Within ML-r2SCAN with HSE06 band edges, sulfur on the copper site in monoclinic Tl2Cu2US4 (#12) (remark: further charges may be stable) is found to have an E(0/-1) - E_VBM of 0.57 eV. Within ML-r2SCAN and r2SCAN+rVV10, rhombohedral Li2ScAl2TlSe6 (#166) is found to have a high-frequency dielectric constant of 6.32.